Calculated results with some random noise added

Compound, Symmetry, Case, Theory, Remark, Result
HfO2, "Pca21, #29", Ti replacing Hf, approximate HSE06, the host may rearrange around Ti_Hf(+2), (2+/+) defect level above the top of the valence band 0.46 eV
beta-Ga2O3, "C2/m, #12", O self-interstitial adjacent to Ti replacing Ga, approximate HSE06, -, (2+/+) defect level above the top of the valence band 0.55 eV
4H-SiC, P63mc, S on C's site next to S on C's site, approximate HSE06, S_C–S_C(+4) may not be converged, (4+/3+) defect level above the top of the valence band 1.72 eV
alpha-quartz SiO2, P3221, Mg on Si's site next to interstitial H, approximate HSE06, the host may rearrange around Mg_Si–H_i(+2); the host may rearrange around Mg_Si–H_i(+1), (2+/+) defect level above the top of the valence band 0.36 eV
alpha-Al2O3, "R-3c, #167", Si replacing Al adjacent to Mg replacing Al, approximate HSE06, -, (+/0) defect level above the top of the valence band 0.26 eV